Rough figures, taken from calculations and perturbed at random

crystal; symmetry; case; method; remark; result
monoclinic HfO2; -; nearest-neighbor pair of a Cu_i interstitial and an Y_Hf substitution; approximate HSE06; -; equilibrium binding energy at mid-gap 0.35 eV
α-Al2O3; R-3c; one O atom in an interstitial position paired with an interstitial H atom at nearest-neighbour distance; approximate HSE06; the host may rearrange around H_i–O_i(-3); fixed-charge binding energy for H_i(-1) + O_i(-2) → H_i–O_i(-3) -0.43 eV